Rough figures, taken from calculations and perturbed at random.

[approximate hybrid DFT (HSE06)] The binding energy (positive if they attract) (between neutral defects) for a B–Sc defect pair (B_C–Sc_Si) in 4H-silicon carbide (remark: B_C–Sc_Si can rearrange into a lower defect) is about 1.11 eV.
If approximate r2SCAN+rVV10 with HSE06 band edges is used for single-layer MoS2 contacted by Ag(110) (remark: this method failed a lab check: a barrier's change between two contacts, against spectra), the resulting hole barrier is 1.7 eV.
The predicted migration barrier (in all three dimensions) for interstitial Mn (Mn_i) diffusion in scandium oxide (No. 206, bixbyite, doubly positive, unpaired electrons: 5), using approximate DFT (r2SCAN), is 1.43 eV.
With the approximate HSE06+SOC functional, the electron barrier from the first layer into the second for the interface of HgxMg1−xTe (x = 0.5) with HgxCd1−xTe (x = 0.0625), pseudomorphic on CdTe(001) works out to about 0.14 eV.
Estimated segregation energy from the bulk for substitutional Sb on Si site 1 (1 Ti and 3 Si neighbors) in the film of the amorphous Ti0.50Si0.50/Si contact (sample 4) (approximate HSE06+SOC): about -0.8 eV.
With the approximate r2SCAN+rVV10 functional, the work of separation for a PdCoO2(01-12)/Ta4AlC3(0001) junction works out to about 4.09 J/m².
For an In–S defect pair (In_Si–S_Si) in diamond cubic silicon (No. 227), the transition level above valence band (+1/0) at the approximate hybrid DFT (HSE06) level of theory is about 0.6 eV.
The approximate DFT (r2SCAN) prediction for the valence band offset (GaAs less Ge) of the interface of GaAs grown on (001) germanium is about -0.8 eV.
Checked the approximate DFT (r2SCAN) unrelaxed work of separation for a crystalline Mo/a-Al2O3 stack, interfacial oxygen 4.5 nm⁻² (remark: a learned potential made the glass) and got 1.86 J/m².
Next is the interface of GaSb with In0.125Ga0.875As0.125Sb0.875, pseudomorphic on GaSb(001), where approximate HSE06+SOC puts the electron barrier from the first layer into the second at -0.43 eV.
If approximate r2SCAN+rVV10 is used for a TiAl3(001)/B4C(010) junction (remark: this method failed a lab check: work of separation), the resulting work of separation is about 4.4 J/m².
Note on the interface of Hg0.5Zn0.125Mg0.375S0.375Se0.5Te0.125 with Zn0.125Cd0.5625Mg0.3125S0.5Se0.5, pseudomorphic on InP(001): hole barrier from the first layer into the second with approximate HSE06+SOC is 0.78 eV.
For a C–S defect pair (C_B–S_N) in c-boron nitride (remark: C_B–S_N(0) can rearrange into a lower defect; C_B–S_N can rearrange into a lower defect), the approximate hybrid DFT (HSE06) binding energy (positive if they attract) (between neutral defects) is about 1.87 eV.
